Output of a DFT surrogate for known or invented materials (not simulated directly)

When C16H32Cl2Al2N2O2 (P-1) is calculated with ML-r2SCAN+rVV10, the estimated band gap is 3.70 eV.

We ran ML-r2SCAN+rVV10 on PCl3 (Pnma) (temperature: 300) and found that its mean lattice thermal conductivity with one isotope of each element at 300 K by the Boltzmann equation in r2SCAN is 0.67 W/(m K).

When Hf2ZrAl2VPd5 (Pmmm) is calculated with ML-r²SCAN, the plasma frequency is 3.24 eV.

We ran ML-r²SCAN on NbMn2Ir8 (C2/m) and found that its estimated band gap is 0.00 eV.